Surrogate-model predictions

crystal; theory; work of separation [J/m2]
γ′-Cu₃Al(001) on top of cubic BaMoO₃(100); ML-estimated r²SCAN+rVV10; 1.85
tetragonal Mo₅Si₃(110) on top of face-centered cubic Ag(110); ML-estimated r²SCAN+rVV10; 2.43